Wherever a method is named below, the value is a machine-learned estimate of what it would give, not a calculation or measurement. Some random noise has been added.

If you need the segregation energy for the Zr_i defect at the junction of W (bcc) and Ge(111) (remark: an idealized interface), ML-estimated DFT-r2SCAN gives about -2.9 eV.
ML-estimated DFT-HSE06 predicts the pairing energy for neutral pair from neutral constituents (> 0 is attractive) for the W(Ge)–Znᵢ center in diamond-cubic Ge (Fd3̄m, no. 227) to be about 1.97 eV.
At the ML-estimated DFT-HSE06 level, the stepwise interstitial binding energy for an extra Ag atom between lattice sites bound to a complex of one vacancy and one Si on adjoining lattice sites in α-Ge (remark: all defects neutral) is 4.03 eV.
The short answer is that the ML-estimated DFT-HSE06 complex binding energy (neutral defects, energy released on pairing) for nitrogen incorporated on the germanium sublattice paired with fluorine at an interstitial site in zinc-blende SiGe (F4̄3m, #216, ordered alloy structure) is about 2.6 eV.
Method: ML-estimated DFT-HSE06; property: binding energy (positive if they attract) (between neutral defects); structure: the Zn_i–Be_Ge center in α-Ge; value: about 1.8 eV.
The table lists the ML-estimated DFT-HSE06 complex binding energy for neutral defects (positive if bound) for the (Re_Ge–Se_Ge) defect complex in zinc-blende SiGe (ordered mixed crystal) as 1.9 eV.
What does ML-estimated DFT-r2SCAN give for the interfacial work of separation (both surfaces relaxed, impurity retained by the one that binds it more strongly) of BaO-terminated BaTiO<sub>3</sub>(001) covered first with O at a dose of 1.3e15 cm^-2 and then with Mo(110) (remark: not checked against measurements)? 0.7 J/m².
Q: What is the ML-estimated DFT-r2SCAN work of separation for NiAl(110) on VSi<sub>2</sub>(11-21) with 0.40 ML of Cr trapped beneath the film (remark: not checked against measurements)? A: 2.9 J/m².
The predicted work of separation after relaxation for Rh(111) on LiF(110) with H at 3.8 atoms per nm² where the two meet (remark: this method failed a lab check: a work of adhesion's change between two substrates), using ML-estimated r2SCAN+rVV10, is about 0.77 J/m².
For the work of separation (relaxed, with the impurity staying on whichever surface gives the lower energy) for the W(110)/Ti-terminated Ti<sub>5</sub>Si<sub>3</sub>(0001) interface with 6.3 B atoms per square nanometre (remark: not checked against measurements), the ML-estimated DFT-r2SCAN value is 4.68 J/m².
Turning to a complex of a missing Si atom and a substitutional Co impurity at the Ge site (V_{Si}–Co_{Ge}) in zinc-blende Si₀.₅Ge₀.₅ (an ordered alloy), the ML-estimated DFT-HSE06 binding energy (neutral pair from neutral constituents, > 0 is attractive) amounts to about 1.85 eV.
